Surrogate-model predictions

Q: What does surrogate r2SCAN+rVV10 give for cubic Ti2C(111)/hexagonal AlTi4N3(0001)?
A: The work of separation is 5.8 J/m².